Surrogate-model predictions for known or invented materials (not simulated directly):

| formula | symmetry | system | method | remark | result |
|---|---|---|---|---|---|
| Nd2BiAl2 | I4/mmm, tetragonal | one bismuth and one neodymium atom with their lattice sites swapped, charge: 0 | ML-r2SCAN | - | E_f (close antisite pair) 3.50 eV |
| amorphous Al25As13Se36Te26 | - | - | ML-r²SCAN+D3 | a learned potential made the glass | predicted E_gap (excl. tail states) 1.52 eV |
| TaAs2 (20-1) deposited on trigonal GeO2 (10-11) | - | - | ML-r²SCAN+rVV10 with HSE06 band edges | this method failed a lab check | n-type barrier height 1.21 eV |
| Cl2O3 | P-1, triclinic | - | ML-r²SCAN+rVV10 | - | predicted band gap 2.09 eV |
| interface between a-EuO1.09N0.27 and InGaAs2 | - | - | ML-r²SCAN with hybrid band edges | a learned potential made the glass; this method failed a lab check | electron barrier height 1.89 eV |
| Sr6NiSnTe5Se3 | P1, triclinic | - | ML-r²SCAN+rVV10 | - | bulk modulus K 38.5 GPa |
| Ca2GaNbO6 | Fm-3m, cubic | neutral O vacancy, O-rich regime | ML-HSE06 | - | energy of formation 5.58 eV |
| amorphous Mg74Si26 oxide | - | - | an ML model of a learned potential | - | ρ 2.84 g/cm^3 |
| K8MgZn3Au4 (130) | Immm, orthorhombic | - | ML-r2SCAN | - | vacuum work function 2.12 eV |
| Fe4ZnSi3 | Im-3m, cubic | - | ML-PBEsol | - | bulk modulus K 251 GPa |
| Y2Cu2In3 | C2/m | (001) surface | ML-r2SCAN | - | vacuum work function 4.02 eV |
| Ba5Ho8Zn4O21 | I4/m, tetragonal | - | ML-r2SCAN | - | total (electronic + ionic) dielectric constant 19.2 |
| AlP (100)/LaSF (001) junction, coincidence cell 2 | - | - | ML-r²SCAN+rVV10 with HSE06 band edges | - | valence band step from LaSF to AlP 1.58 eV |
| ErTaO4 | C2/c, monoclinic | antisite Ta on the Er sublattice | ML-r²SCAN with HSE06 band edges | further charges may be stable; 4f levels left out | (0/−1) defect level above the top of the valence band 5.18 eV |
| AuSbF2 | P1, triclinic | - | ML-r2SCAN | - | bulk modulus K 21.9 GPa |
| MgNiP (211) | I4/mmm, tetragonal | - | ML-r2SCAN | - | surface energy per unit area 1.07 J/m2 |